Estimates, from a fitted model

Na3ScS3 (space group P2_13) / ML-estimated a-axis length / 7.5 ångströms

RbFeSb (space group P4/nmm) / ML-estimated a-axis length / 5.95 ångströms

NbP0.9025As0.0475 (space group I41md) / ML-estimated a-axis length / 3.56 ångströms

hexagonal Nb$_{4}$MnTe$_{8}$ (space group P6$_{3}$/mmc) / ML-estimated a-axis length / 6.8 ångströms

cubic Nd$_{3}$SiN (space group Pm$\bar{3}$m) / ML-estimated a-axis length / 5.09 ångströms

trigonal Fe$_{5}$O$_{16}$P$_{2}$Pb$_{3}$ (space group P$\bar{3}$m1) / ML-estimated a-axis length / 6.8 ångströms

ZnCaErF (space group P4/nmm) / ML-estimated a-axis length / 4.79 ångströms